Surrogate-model predictions

Compound  Space group  Case  Functional  Remark  Result
3C-SiC  -  nearest-neighbor Cu_i–S_C pair  surrogate HSE  shallow levels aren't counted  (3+/+) thermodynamic transition level above the valence band edge 1.13 eV
monoclinic ZrO2  -  nearest-neighbor Sn_Zr–Ni_Zr pair  ML-HSE  shallow levels aren't counted  (2−/4−) thermodynamic transition level above the valence band edge 4.43 eV
HfZrO4  No. 7  nearest-neighbor F_i–La_Zr pair, alloy with ordered site occupancy  surrogate HSE  shallow levels aren't counted  (+/0) thermodynamic transition level above the valence band edge 0.59 eV
o-HfO2  No. 29  nearest-neighbor Sr_Hf–Fe_Hf pair  ML-predicted HSE  shallow levels aren't counted  (0/−) thermodynamic transition level above the valence band edge 1.28 eV